Learned estimates of DFT results for materials that may not exist (not simulated directly):

According to ML-r2SCAN on a learned potential's paths, Mg migration by the vacancy mechanism in MgTe2O5 in Fm-3m (charge: 2, path: the easiest) has an activation energy for migration of 2.01 eV.

At the ML-r²SCAN level, a neutral V_Cs center in orthorhombic CsNbTeO6 in Imma, #74 (Cs-rich) shows a formation enthalpy of 5.53 eV.

According to ML-r2SCAN+rVV10, bilayer NbNi2Se2 (remark: this method failed a lab check) has a separation energy per unit area of 0.378 J/m^2.

According to ML-r²SCAN, amorphous Ti62Co32P6 (remark: a learned potential made the glass) has a formation energy of -0.25 eV/atom.

According to ML-r2SCAN+rVV10, glassy Sn16.7W7Ga5.3Zn4.3O66.7 (remark: a learned potential made the glass) has a Young's modulus of 98 GPa.

According to ML-r2SCAN+U, orthorhombic SrSn2O3 in Ima2, #46 (remark: without LO-TO splitting) has a top zone-centre optical mode of 621 1/cm.

At the ML-r²SCAN level, the (0 0 1) surface of monoclinic Ca2Ni2Al in C2/c, #15 shows a work function φ of 2.88 eV.

At the ML-r2SCAN+rVV10 level, amorphous Si17P7Cr76 (remark: a learned potential made the glass) shows a gravimetric density of 6.05 g/cc.

At the ML-r2SCAN with HSE06's shift level, glassy germanium-selenium-sulfur (9 at.% Ge, 21 at.% Se and 70 at.% S) (remark: a learned potential made the glass; this method failed a lab check) shows an estimated optical band gap Eg from the Tauc plot of 2.18 eV.

According to ML-r2SCAN, from the Fermi surface, Hf4In5Al in P4/m has an average plasma frequency of 3.79 eV.

According to ML-r²SCAN, the (101) surface of K2C2 in I41/acd has an E_vac − E_VBM of 3.85 eV.

According to ML-r²SCAN, crystalline NbSn on amorphous ZrO2 (remark: a learned potential made the glass; this method failed a lab check) has an eWF of 4.06 eV.